Surrogate-model predictions

crystal & functional & remark & result \\
\hline
TaRu(101) (P4/mmm)/potassium hydride (110) (Fm-3m) interface & ML-estimated r²SCAN+rVV10 & this method failed a lab check: work of separation & separation work 1.26 J/m2 \\
MnIr(112) (P4/mmm)/strontium titanate (100) (Pm-3m) interface & ML-estimated r²SCAN+rVV10 & this method failed a lab check: work of separation & separation work 1.88 J/m2 \\
Fm-3m GdSb(100) on I41/amd WB(001) & ML-estimated r²SCAN+rVV10 & - & separation work 2.3 J/m2 \\
dihafnium sulfide (0001) (P6$_{3}$/mmc)/potassium oxide (111) (Fm-3m) interface & ML-estimated r²SCAN+rVV10 & this method failed a lab check: work of separation & separation work 0.74 J/m2 \\
P21/m HfSe3(10-1) on Fm-3m Na2O(111) & ML-estimated r²SCAN+rVV10 & - & separation work 0.52 J/m2 \\
copper(100) (Fm-3m)/cesium tellurium chloride (100) (Fm-3m) interface & ML-estimated r²SCAN+rVV10 & this method failed a lab check: work of separation & separation work 0.35 J/m2 \\
P42/mnm IrO2(101) on P4/mmm FePd(001) & ML-estimated r²SCAN+rVV10 & - & separation work 5 J/m2 \\
Im-3m Fe(111) on P42/mnm MoO2(001) & ML-estimated r²SCAN+rVV10 & - & separation work 2.62 J/m2 \\
Zr$_{2}$Ni(211) (I4/mcm)/V$_{3}$Sb(110) (Pm-3n) interface & ML-estimated r²SCAN+rVV10 & - & separation work 4.63 J/m2 \\
titanium(0001)–lithium tantalate (11−20) (lithium niobate type) interface & ML-estimated r²SCAN+rVV10 & this method failed a lab check: a work of adhesion's change between two substrates & ideal work of separation (W$_{sep}$) 3.06 J/m2 \\
Pd$_{7}$Se$_{4}$(010) (P2$_{1}$2$_{1}$2)/tungsten mononitride (10-10) (P-6m2) interface & ML-estimated r²SCAN+rVV10 & - & separation work 1.39 J/m2 \\
titanium aluminide (110) (P4/mmm)/silicon(111) (Fd-3m) interface & ML-estimated r²SCAN+rVV10 & this method failed a lab check: work of separation & separation work 2.77 J/m2 \\
tantalum triselenide (10-1) (P2$_{1}$/m)/LaOS(110) (Cmce) interface & ML-estimated r²SCAN+rVV10 & this method failed a lab check: work of separation & separation work 0.41 J/m2 \\
copper gallium sulfide (101) (I-42d)/tin disulfide (0001) (P-3m1) interface & ML-estimated r²SCAN+rVV10 & - & separation work 0.3 J/m2 \\
silver bromide (111) (Fm-3m)/tantalum(V) nitride (001) (Cmcm) interface & ML-estimated r²SCAN+rVV10 & - & separation work 1.12 J/m2 \\
niobium(100) (Im-3m)/Ti$_{5}$Si$_{4}$(100) (P4$_{1}$2$_{1}$2) interface & ML-estimated r²SCAN+rVV10 & - & separation work 4.21 J/m2 \\